Surrogate-model predictions for possibly hypothetical materials (not simulated directly):

At the ML-DFT (r2SCAN) level, hexagonal Zr₂Hf₃Ge (P6₃/mmc) shows an average sound velocity of 2.6 km/s.
At the ML-DFT (r2SCAN) level, CrCu8 (I4/mmm) shows an average sound velocity of 2.8 km/s.
According to ML-r²SCAN+rVV10, Ta16MoW3Se10S30 (Cm) has an average sound velocity of 2.3 km/s.
According to ML-r²SCAN+U, triclinic PbNi₃Co₄O₁₂ (P1) has an average sound velocity of 4.0 km/s.